Machine-learning estimates, not calculations

surrogate HSE06 run on low quartz (SiO2), single Sc atom replacing Si as a nearest neighbour of an extra Cu atom between lattice sites (remark: shallow levels aren't counted) finished: ε(0/-2) above the valence band maximum = 6.69 eV
surrogate HSE06 run on wurtzite GaN, nearest-neighbor pair of a Mn_i interstitial and iron in place of one gallium atom (remark: shallow levels aren't counted) finished: +1/0 level relative to the VBM = 2.21 eV
estimated HSE06 run on bixbyite In2O3 (Ia-3), single Ni interstitial immediately neighbouring Mo occupying one In site (remark: shallow levels aren't counted) finished: E(+1/0) − E_VBM = 2.58 eV
surrogate HSE06 run on 4H-SiC, K atom at an interstitial site beside Mg at a Si site (remark: shallow levels aren't counted) finished: ε(+1/0) referenced to the valence band edge = 0.33 eV
ML-estimated HSE06 run on α-Al2O3, nearest-neighbour configuration of La substituting for Al and In at a site normally held by Al (remark: shallow levels aren't counted) finished: +2/+1 level relative to the VBM = 0.34 eV
surrogate HSE06 run on monoclinic Ga2O3, Ta_Ga substitution beside substitutional calcium on the gallium sublattice (remark: shallow levels aren't counted) finished: transition level for +1/0 relative to the VBM = 3.81 eV
ML-predicted HSE06 run on silicon, F on Si's site next to interstitial H (remark: shallow levels aren't counted) finished: transition level for +1/0 relative to the VBM = 0.64 eV
ML-predicted HSE06 run on cubic Y2O3, phosphorus on the yttrium site next to tantalum substituting for yttrium (remark: shallow levels aren't counted) finished: +4/+2 ionization level above the VBM = 3.26 eV
estimated HSE06 run on hafnon, HfSiO4, Mg occupying one Hf site directly beside N occupying one O site (remark: shallow levels aren't counted) finished: location of ε(0/-1) above the valence band edge = 2.25 eV
surrogate HSE run on zinc-blende GaP (F-43m), interstitial N next to interstitial vanadium (V, which isn't a vacancy) (remark: shallow levels aren't counted) finished: (2+/+) charge transition level above the VBM = 0.21 eV
ML-estimated HSE06 run on monoclinic HfO2, extra, interstitial C atom beside S substituting for O (remark: shallow levels aren't counted) finished: location of ε(+2/0) above the valence band edge = 2.97 eV
estimated HSE06 run on bulk hexagonal BN, nearest-neighbour pair of the Sr-on-B substitution and Be substituting for B (remark: shallow levels aren't counted) finished: transition level above valence band (+1/0) = 0.72 eV
ML-estimated HSE06 run on m-ZrO2, Lu on Zr's site next to N on O's site (remark: shallow levels aren't counted) finished: ε(+4/+3) referenced to the valence band edge = 1.02 eV
estimated HSE06 run on crystalline InGaZnO4, with Ga and Zn ordered in rows, S on O's site next to W on In's site (remark: shallow levels aren't counted) finished: location of ε(+5/+3) above the valence band edge = 0.48 eV
surrogate HSE06 run on diamond-cubic Ge (Fd-3m), Ag_Ge substitutional defect as a nearest neighbour of interstitial Li (remark: shallow levels aren't counted) finished: 0/-1 charge-state transition energy above the VBM = 0.31 eV
ML-predicted HSE06 run on wurtzite AlN, Al replacing a N atom next to I at a N site (remark: shallow levels aren't counted) finished: ε(+3/+2) above the valence band maximum = 2.14 eV
ML-estimated HSE06 run on bulk 2H-MoS2, N-on-S substitution and the Ge_Mo substitutional defect side by side (remark: shallow levels aren't counted) finished: ε(0/-1) − E_V = 0.17 eV
ML-estimated HSE06 run on 2H-WS2, Li_W-Nb_W pair (remark: shallow levels aren't counted) finished: ε(-2/-3) referenced to the valence band edge = 1.23 eV
ML-predicted HSE06 run on cubic InP (F-43m), B_In-P_In pair (remark: shallow levels aren't counted) finished: +2/+1 thermodynamic level (from VBM) = 0.9 eV
ML-HSE06 run on zinc-blende ZnSe, S_Se-Ni_i pair (remark: shallow levels aren't counted) finished: transition level above valence band (+2/+1) = 0.4 eV
estimated HSE06 run on β-Si3N4 (P63/m), Ti on the Si sublattice directly beside an extra Be atom between lattice sites (remark: shallow levels aren't counted) finished: location of ε(0/-1) above the valence band edge = 4.51 eV
surrogate HSE06 run on zinc-blende SiGe (F-43m), Pd_Si-O_i pair, an ordered alloy (remark: shallow levels aren't counted) finished: thermodynamic charge transition level (-1/-2) from the valence band = 1.07 eV
surrogate HSE06 run on ZnTe (F-43m), substitutional gallium on the tellurium sublattice beside a fluorine atom occupying a tellurium site (remark: shallow levels aren't counted) finished: thermodynamic charge transition level (+1/0) from the valence band = 0.27 eV
ML-predicted HSE06 run on cuprite Cu2O, antimony replacing a copper atom beside sodium replacing a copper atom (remark: shallow levels aren't counted) finished: (+2/+1) level measured from the valence band maximum = 0.94 eV
estimated HSE06 run on periclase (MgO), substitutional Cl on the O site next to substitutional P on the Mg site (remark: shallow levels aren't counted) finished: transition level above valence band (0/-1) = 5.75 eV
ML-HSE06 run on HfZrO4 (Pc), As on O's site next to In on Zr's site, an ordered alloy (remark: shallow levels aren't counted) finished: transition level above valence band (+4/+2) = 1.98 eV
ML-predicted HSE06 run on zinc-blende AlAs (F-43m), C replacing an As atom next to F substituting for As (remark: shallow levels aren't counted) finished: thermodynamic 0/-1 level above the valence band = 1.34 eV
ML-HSE06 run on Si2N2O (Cmc21), single N vacancy with the H interstitial as its nearest neighbour (remark: shallow levels aren't counted) finished: +2/0 level, VBM-referenced = 1.72 eV
ML-HSE06 run on quartz-type GeO2, substitutional C on the O site immediately neighbouring the Se_O substitutional defect (remark: shallow levels aren't counted) finished: transition level above valence band (+1/0) = 2.71 eV
estimated HSE06 run on hexagonal La2O3, 1NN complex of the O_i defect with substitutional Sc on the La site (remark: shallow levels aren't counted) finished: E(+2/0) − E_VBM = 0.91 eV